| compound | space group | theory | birefringence in the long-wavelength limit |
|---|---|---|---|
| Si10H10Br6N2O2Sb | P-1 | ML-r2SCAN shifted to the HSE06 gap + SOC | 0.12 |
| ThIn3F7 | Pbcn | ML-r2SCAN shifted to the HSE06 gap | 0.12 |